ML-r2SCAN predicts that Ti3Zn3CdO10 (space group Fdd2) (at 300 K) has a lattice thermal conductivity κ<sub>l</sub> in the c direction of 2.5 W/m-K.

ML-r2SCAN predicts that monoclinic FrCr<sub>3</sub>S<sub>5</sub> (space group C2/m) (at 300 K) has a lattice thermal conductivity κ<sub>l</sub> in the c direction of 4 W/m-K.

ML-r2SCAN predicts that orthorhombic Mg<sub>6</sub>Sn<sub>2</sub>Si (space group Immm) (at 300 K) has a lattice thermal conductivity κ<sub>l</sub> in the c direction of 5 W/m-K.

ML-r2SCAN predicts that rhombohedral Na<sub>2</sub>Pb(OH)<sub>6</sub> (space group R-3) (at 300 K) has a lattice thermal conductivity κ<sub>l</sub> in the c direction of 2.7 W/m-K.